Estimates for ideal, clean interfaces

## LaMg$_{2}$(111) [Fd$\bar{3}$m]/CoSi(111) [P2$_{1}$3]
ML-r2SCAN+rVV10 results
separation work: 3.7 J/m^2

## ZrSiS(001) [P4/nmm]/AcH$_{2}$(110) [Fm$\bar{3}$m]
ML-r2SCAN+rVV10 results
separation work: 1.3 J/m^2

## Fm-3m YB12(110) on R-3 MgPdF6(01-12)
ML-r2SCAN+rVV10 results
remark: this method failed a lab check: work of separation
separation work: 3.9 J/m^2

## P-6m2 NbN(10-12) on Im-3m Mo(100)
ML-r2SCAN+rVV10 results
separation work: 4.3 J/m^2

## AuSn(10$\bar{1}$0) [P6$_{3}$/mmc]/SrMg$_{2}$As$_{2}$(0001) [P$\bar{3}$m1]
ML-r2SCAN+rVV10 results
remark: this method failed a lab check: work of separation
separation work: 0.9 J/m^2

## R3m NiS(02-21) on Pm-3m SmRh(110)
ML-r2SCAN+rVV10 results
separation work: 2.6 J/m^2

## LaScO$_{3}$(001) [Pnma]/InGaAs$_{2}$(100) [P$\bar{4}$m2] [zincblende (110)]
ML-r2SCAN+rVV10 results
separation work: 1.4 J/m^2

## Pt$_{2}$Ge$_{3}$(001) [Pnma]/NbB$_{2}$(11$\bar{2}$0) [P6/mmm]
ML-r2SCAN+rVV10 results
separation work: 2.8 J/m^2

## La(0001) [P6$_{3}$/mmc]/BaO(100) [Fm$\bar{3}$m]
ML-r2SCAN+rVV10 results
remark: this method failed a lab check: work of separation
separation work: 0.9 J/m^2

## TiAl(101) [P4/mmm]/WSe$_{2}$(0001) [P6$_{3}$/mmc]
ML-r2SCAN+rVV10 results
remark: this method failed a lab check: work of separation
separation work: 0.8 J/m^2

## GeS(001) [Pnma]/BN(0001) [P6$_{3}$/mmc]
ML-r2SCAN+rVV10 results
separation work: 0.2 J/m^2

## Im-3m Ta(110) on Pbam Ca2SnO4(101)
ML-r2SCAN+rVV10 results
remark: this method failed a lab check: work of separation
separation work: 2.4 J/m^2

## CaAg(111) [Cmcm]/NiB(010) [Cmcm]
ML-r2SCAN+rVV10 results
separation work: 2.3 J/m^2

## P6/mmm BaAg5(10-10) on Cmce Ga(111)
ML-r2SCAN+rVV10 results
separation work: 1.7 J/m^2

## Ti$_{2}$N(111)/Pt(001) interface
ML-r2SCAN+rVV10 results
remark: this method has passed no lab check, and failed one on pairs that react
ideal work of separation (W$_{sep}$): 4.5 J/m^2

## ZrW$_{2}$(111) [Fd$\bar{3}$m]/WS$_{2}$(0001) [P6$_{3}$/mmc]
ML-r2SCAN+rVV10 results
remark: this method failed a lab check: work of separation
separation work: 2 J/m^2

## Bi$_{3}$Se$_{4}$(0001) [R$\bar{3}$m]/TaB$_{2}$(10$\bar{1}$1) [P6/mmm]
ML-r2SCAN+rVV10 results
separation work: 0.9 J/m^2

## P213 PtAl(111) on Fm-3m NiSi2(111)
ML-r2SCAN+rVV10 results
separation work: 3.5 J/m^2

## ErAs(100) [Fm$\bar{3}$m]/Sb$_{2}$AsS$_{2}$(20$\bar{1}$) [C2/m]
ML-r2SCAN+rVV10 results
remark: this method failed a lab check: work of separation
separation work: 0.6 J/m^2

## Au(100) [Fm$\bar{3}$m]/ScPtSb(100) [F$\bar{4}$3m]
ML-r2SCAN+rVV10 results
remark: this method failed a lab check: work of separation
separation work: 2.2 J/m^2

## CoSi(001)/Ce(001) interface
ML-r2SCAN+rVV10 results
remark: this method has passed no lab check, and failed one on pairs that react
ideal work of separation (W$_{sep}$): 3.5 J/m^2

## Pd$_{3}$Sn(110) [Pm$\bar{3}$m]/CuInS$_{2}$(110) [I$\bar{4}$2d]
ML-r2SCAN+rVV10 results
remark: this method failed a lab check: work of separation
separation work: 1.9 J/m^2

## SrNiF$_{6}$(11$\bar{2}$0) [R$\bar{3}$m]/SrS(100) [Fm$\bar{3}$m]
ML-r2SCAN+rVV10 results
separation work: 1.1 J/m^2

## Fm-3m ThSe(100) on Pm-3m LuMg(100)
ML-r2SCAN+rVV10 results
separation work: 1.5 J/m^2

## Li$_{2}$CeP$_{2}$(0001) [P$\bar{3}$m1]/Al$_{2}$O$_{3}$(0001) [R$\bar{3}$c]
ML-r2SCAN+rVV10 results
separation work: 1.5 J/m^2

## SrPd$_{5}$(10$\bar{1}$0) [P6/mmm]/Ho$_{2}$O$_{2}$Se(0001) [P$\bar{3}$m1]
ML-r2SCAN+rVV10 results
remark: this method failed a lab check: work of separation
separation work: 1.3 J/m^2

## ZrB$_{2}$(10$\bar{1}$1) [P6/mmm]/WB$_{2}$(0001) [P6$_{3}$/mmc]
ML-r2SCAN+rVV10 results
separation work: 4.8 J/m^2

## P-6m2 NbN(10-10) on I4/mmm NbPd3(101)
ML-r2SCAN+rVV10 results
separation work: 3.5 J/m^2

## P6/mmm YB2(10-11) on F-43m YPtSb(110)
ML-r2SCAN+rVV10 results
remark: this method failed a lab check: work of separation
separation work: 2 J/m^2

## NbAs$_{2}$(001) [C2/m]/Rh$_{2}$P(111) [Fm$\bar{3}$m]
ML-r2SCAN+rVV10 results
separation work: 2.9 J/m^2

## NbC(100) [Fm$\bar{3}$m]/Pd$_{3}$S(111) [Cmcm]
ML-r2SCAN+rVV10 results
separation work: 2.8 J/m^2

## HfSi$_{2}$(021) [Cmcm]/BiCuS$_{2}$(001) [Pnma]
ML-r2SCAN+rVV10 results
remark: this method failed a lab check: work of separation
separation work: 1.1 J/m^2